# Learned estimates of DFT results for possibly hypothetical materials

Compound & Symmetry & System & Functional & Remark & Result \\
\hline
CaBr2 & R-3m & - & ML-r2SCAN and r2SCAN+rVV10 & - & electronic polarisability 9.3 Å³ per formula unit \\
Cs6CrFe4GeO11 & P1 & - & ML-r2SCAN+U & - & lead of parallel spins over the best other order -126 meV per magnetic atom \\
HfMoAs6O20 & Cm & - & ML-r²SCAN & - & Poisson ratio 0.223 \\
LaPtCuAl2 & P4/nmm & - & ML-r²SCAN & - & Debye temperature 241 K \\
Rh2MnIn & Fm-3m & - & ML-r²SCAN & - & spin polarisation at Fermi level 12 % \\
MnPbF4 & C2 & - & ML-r2SCAN+U+rVV10 & - & gap slope with pressure -10 meV/GPa \\
Th2InN & P4/nmm & - & ML-GGA-PBEsol & - & states at Fermi level 0.61 per eV per atom \\
NiCr2TiO6 & R3 & - & ML-r2SCAN+U & - & log moment slope with log volume 0.22 \\
K3(CO3)F & R-3c & - & ML-HSE & - & reflectance below the gap 0.0354 \\
MgRhIn & P-62m & - & ML-r²SCAN & - & absorption of a small sphere in water (700 to 1350 nm) 4.97 μm²/μm³ \\
Sn2Rh5Si & Pbam & - & ML-r²SCAN & - & highest plasma frequency 2.75 eV \\
Cu5AuZn6 & Cmmm & - & ML-r²SCAN & - & sunlight absorbed by an opaque piece 18.3 % \\
BaNiSn2Ge & I4mm & - & ML-r²SCAN & - & permittivity at 633 nm (ε1) 1.5 \\
Cs8Nb6O19 & I4/m & T = 300 K & ML-r²SCAN & - & lattice thermal diffusivity 0.345 mm²/s \\
amorphous silicon magnesium boron oxide (Si0.49Mg0.35B0.16O1.57) & - & - & ML-r2SCAN with HSE06's shift & a learned potential made the glass; this method failed a lab check & refractive index at 633 nm 1.547 \\
Sc8Zn2Ni & C2/m & - & ML-r²SCAN & - & Young's modulus 82 GPa \\
LiPrGe & P-62m & - & ML-r²SCAN & - & absorption of a small sphere in water (400 to 700 nm) 12.8 μm²/μm³ \\
CdSiSbAs & I212121 & T = 300 K & ML-r2SCAN+rVV10 & - & lattice thermal conductivity in 100 nm grains 2.20 W/(m K) \\
NaVMoO6 & P1 & - & ML-r2SCAN+rVV10 shifted to the HSE06 gap & - & Abbe number 18.8 \\
YRhZn & Cmcm & - & ML-r²SCAN & - & absorption of a small sphere in water (700 to 1350 nm) 6.07 μm²/μm³ \\
Mg3SBr7 & P3m1 & - & ML-r2SCAN+U+rVV10 & - & hole mass (along c) 6.4 m_e \\
CuScS2 & P-4m2 & - & ML-r²SCAN & - & Debye temperature of the mean phonon frequency 394 K \\
TiV3Ge2Si6 & C222 & - & ML-r²SCAN & - & Young's modulus 338 GPa \\
Y2In3CuSn4 & P-4m2 & - & ML-r²SCAN & - & interband ε2 (0.5 eV) 90 \\